Calculated results with some random noise added

When S replacing N complexed with a vacancy on the N sublattice in 2H-AlN is calculated with approximate HSE06, the binding energy of the complex (energy cost of separating the pair) for neutral pair from neutral constituents is 2.2 eV.

We ran approximate HSE06 on migration of the N interstitial in Cu₂O (Pn3̄m) (cuprite, -1 charge state) (remark: At the lowest form the closed shell isn't the lowest electronic state; In HSE06 the form with 2 unpaired electrons is 0.26 eV lower, and its own barrier is 1.32 eV) and found that its 3D migration barrier is 1.01 eV.

When Be replacing Ga complexed with Si replacing As in zinc-blende GaAs is calculated with approximate HSE06, the binding energy of the complex (energy cost of separating the pair) for Be_Ga⁻¹ + Si_As⁻¹ → (Be_Ga–Si_As)⁻² is -1.29 eV.

When migration of the S interstitial in SiC (F4̄3m) (3C, neutral) is calculated with approximate r2SCAN (remark: r2SCAN's barrier changed by +0.32 eV from the smaller supercell to the larger, so it may not be converged in the cell's size), the 3D migration barrier is 1.21 eV.

When F replacing O complexed with a vacancy on the O sublattice in MgO (Fm3̄m) is calculated with approximate HSE06, the binding energy of the complex (energy cost of separating the pair) for neutral pair from neutral constituents is 0.1 eV.

When F replacing O complexed with Ge replacing Y in cubic Y₂O₃ (Ia3̄) is calculated with approximate HSE06, the (-1/0) defect level above the top of the valence band is 4.39 eV.

When F replacing O complexed with Zr replacing Al in alpha-Al₂O₃ (R3̄c) is calculated with approximate HSE06, the binding energy of the complex (energy cost of separating the pair) for F_O⁺¹ + Zr_Al⁻¹ → (F_O–Zr_Al)⁰ is 1.1 eV.

When Hf on Ga's site next to S on O's site in β-Ga2O3 (C2/m) is calculated with approximate HSE06, the (+1/+3) defect level above the top of the valence band is 1.45 eV.

We ran approximate HSE06 on Lu replacing Hf complexed with N replacing O in monoclinic HfO₂ and found that its binding energy of the complex (energy cost of separating the pair) for Lu_Hf⁻¹ + N_O⁻¹ → (Lu_Hf–N_O)⁻² is -0.86 eV.

When Ca replacing Zr complexed with N replacing O in monoclinic ZrO₂ is calculated with approximate HSE06, the (+2/+3) defect level below the bottom of the conduction band is 4.29 eV.

We ran approximate HSE06 on Ti replacing Hf complexed with the H interstitial in hafnon (HfSiO₄) and found that its binding energy of the complex (energy cost of separating the pair) for Ti_Hf⁻¹ + Hᵢ⁻¹ → (Ti_Hf–Hᵢ)⁻² is -0.25 eV.

When Se on S's site next to interstitial H in 2H-MoS2 (P63/mmc) is calculated with approximate HSE06, the binding energy of the complex (energy cost of separating the pair) for Se_S⁰ + Hᵢ⁰ → (Se_S–Hᵢ)⁰ is -0.1 eV.

When migration of the Al interstitial in ZnO (P6₃mc) (wurtzite, +3 charge state) is calculated with approximate r2SCAN (remark: In r2SCAN a form with the displaced host atom further from the guest, or the host further rearranged, lies up to 0.3 eV below the lowest compact form), the 2D migration barrier in the (0 0 1) plane is 1.58 eV.

When C on Ge's site next to interstitial H in diamond-cubic Ge (Fd-3m) is calculated with approximate HSE06, the binding energy of the complex (energy cost of separating the pair) for p-type limit, E_F = E_v is 0.75 eV.

When migration of the Ca interstitial in Si (Fd3̄m) (diamond-cubic, +2 charge state) is calculated with approximate r2SCAN, the 3D migration barrier is 1.81 eV.

When migration of the As interstitial in WSe₂ (P6₃/mmc) (bulk 2H, neutral, unpaired electrons: 1) is calculated with approximate r2SCAN, the 2D migration barrier in the (0 0 1) plane is 1.25 eV.

When N replacing O complexed with the H interstitial in α-SnO is calculated with approximate HSE06, the binding energy of the complex (energy cost of separating the pair) for p-type limit, E_F = E_v is 0.78 eV.

When migration of the Pd interstitial in BAs (F4̄3m) (zinc-blende, neutral) is calculated with approximate r2SCAN, the 3D migration barrier is 0.82 eV.

When Al replacing Zn complexed with Cl replacing Se in zinc-blende ZnSe (F4̄3m) is calculated with approximate HSE06 (remark: the host may rearrange around Al_Zn–Cl_Se(0)), the binding energy of the complex (energy cost of separating the pair) for neutral pair from neutral constituents is 0.42 eV.

When Al replacing Hf complexed with La replacing Zr in ordered Hf₀.₅Zr₀.₅O₂ (Pc) (ordered mixed crystal) is calculated with approximate HSE06 (remark: Al_Hf–La_Zr(0) can rearrange into a lower defect; the host may rearrange around Al_Hf–La_Zr(0); Al_Hf–La_Zr can rearrange into a lower defect), the binding energy of the complex (energy cost of separating the pair) for Al_Hf⁰ + La_Zr⁰ → (Al_Hf–La_Zr)⁰ is 1.54 eV.

We ran approximate HSE06 on C on O's site next to a vacancy of O in bixbyite In2O3 (Ia-3) and found that its binding energy of the complex (energy cost of separating the pair) for neutral pair from neutral constituents is 1.18 eV.

We ran approximate HSE06 on As replacing Ge complexed with a vacancy on the O sublattice in rutile GeO₂ and found that its (+1/+3) defect level above the top of the valence band is 1.56 eV.

When migration of the Zn interstitial in LaAlO₃ (R3̄c) (rhombohedral, +2 charge state) is calculated with approximate HSE06, the 3D migration barrier is 0.43 eV.

We ran approximate HSE06 on As replacing N complexed with Cd replacing Ga in hexagonal GaN (remark: As_N–Cd_Ga can rearrange into a lower defect) and found that its (0/+1) defect level above the top of the valence band is 0.26 eV.